Approximate values from a learned model for materials that may not exist (not first-principles results):

| Crystal | Space group | System | Functional | Remark | Result |
|---|---|---|---|---|---|
| K3LiSi4 | Pnma, No. 62 | (101) face, from the bulk band edges | ML-r²SCAN | - | ionization potential (IP) 2.83 eV |
| GaGd3O6 | R-3, No. 148 | (21-31) face | ML-r²SCAN | - | ionization potential (IP) 5.11 eV |
| Al0.9375Ga0.0625As/In0.0625Al0.5625Ga0.375P0.4375Sb0.5625 on InP(001) | - | - | ML-HSE06+SOC | this method failed a lab check | VBM of the first layer relative to the second layer -0.48 eV |
| Ba3Sb2Se7 | C2/c | (31-1) surface | ML-r2SCAN+rVV10 | - | surface energy σ 0.40 J/m^2 |
| β-(InxGa1−x)2O3 (x = 0.25)/β-AlxIn1−xGaO3 (x = 0.5) heterojunction, pseudomorphic on β-Al1.5Ga0.5O3(−201) | - | - | an ML model of a dielectric-dependent hybrid+SOC | this method failed a lab check | CBM of the second layer relative to the first layer 0.29 eV |
| CsAlP2Se4O3 | C2 | - | ML-r2SCAN+rVV10 | - | electron band mass 0.85 m_0 |
| InSe(0001) (P-6m2) on a cubic CdS(100) substrate | - | - | ML-r2SCAN+rVV10 with HSE06 band edges | - | VBM of the film relative to the substrate 0.01 eV |
| K2MnS2 | Cmc21, No. 36 | - | ML-r2SCAN+U | without LO-TO splitting | highest phonon wavenumber at q = 0 (without LO–TO splitting) 308 cm^-1 |
| film of cubic KBr(110) on tetragonal Na2HgO2(110) | - | - | ML-r2SCAN+rVV10 | this method failed a lab check | interfacial work of separation 0.31 J/m^2 |
| Si0.6Al0.4O0.72N0.72/SiGe3 interface | - | - | ML-r2SCAN with hybrid band edges | a learned potential made the glass; this method failed a lab check | electron barrier height 2.66 eV |
| Ag2AlF5 | Cmcm, No. 63 | sulfur replacing fluorine | ML-DD-RSH-CAM | further charges may be stable | charge-state transition level (0/−) referenced to the VBM 4.01 eV |
| Ni(111) on an Y2Si2O7(111) substrate | - | - | ML-r2SCAN+rVV10 with HSE06 band edges | - | n-SBH 2.54 eV |
| Ge0.5Nb0.5O1.37N0.59/GaN interface | - | - | ML-r2SCAN with hybrid band edges | a learned potential made the glass; this method failed a lab check | electron barrier height 0.58 eV |
| stack of two MnBr2 monolayers | - | - | ML-r2SCAN+rVV10 | this method failed a lab check | work of adhesion 0.195 J/m^2 |
| InxGa1−xAs (x = 0.5625)/AlAs1−xSbx (x = 0.8125) heterojunction, pseudomorphic on Si0.59375Ge0.40625(001) | - | - | ML-HSE06+SOC | this method failed a lab check | VBM of the first layer relative to the second layer -0.36 eV |
| As(01-12)/1L-HfS2 contact | - | - | ML-r2SCAN+rVV10 | - | ideal work of separation (unrelaxed) 0.34 J/m^2 |